# Estimates from a network trained on simulations for real and hypothetical materials

ML-r2SCAN with HSE06's shift run on a-Nb0.73Si0.27O2.37 (remark: a learned potential made the glass; this method failed a lab check) finished: estimated Tauc gap energy ET = 4.32 eV
ML-DFT-r2SCAN run on ZrIn (R32, no. 155) finished: bulk modulus B0 = 96 GPa